Estimates from a network trained on simulations for materials that may not exist (not calculations).

crystal  space group  functional  result
Na3LuF6  Pnn2, no. 34  ML-r²SCAN shifted to the HSE06 gap  long-wavelength limit of the optical refractive index n∞ 1.40
CaCdSn2As4  I-4, no. 82  ML-r²SCAN+rVV10  F_vib including zero-point energy at 50 K 25 meV/atom
Mg0.125Cd0.875S/Al0.375In0.625As grown on InP(001)  -  ML-HSE06+SOC  estimated band gap Eg of In0.625Al0.375As 1.1 eV
Zn0.625Cd0.375Se/In0.1875Al0.8125As0.6875Sb0.3125 on GaSb(001)  -  ML-HSE06+SOC  estimated band gap Eg of Zn0.625Cd0.375Se 1.4 eV